Approximate values from a learned model (not first-principles results):

AlFe2Ag2Pd3Pt4 in P-62m, hexagonal; ML-r2SCAN; E_form: -0.31 eV atom⁻¹